Bi solute in Cu at 450 K by ML-r²SCAN → grain boundary segregation free energy -1.05 eV
K solute in Au at 400 K by ML-r²SCAN → grain boundary segregation free energy -1.05 eV
Ba in Co at 600 K by ML-r²SCAN → grain boundary segregation free energy -2.21 eV
H in Mo at 550 K by ML-r²SCAN → grain boundary segregation free energy -0.87 eV
Ga solute in Ru at 400 K by ML-r²SCAN → grain boundary segregation free energy -0.53 eV
Tc-doped hcp-Co at 500 K by ML-r²SCAN → grain boundary segregation free energy -0.22 eV
H solute in Ag at 750 K by ML-r²SCAN → grain boundary segregation free energy 0.01 eV
Ga in Ag at 600 K by ML-r²SCAN → grain boundary segregation free energy -0.19 eV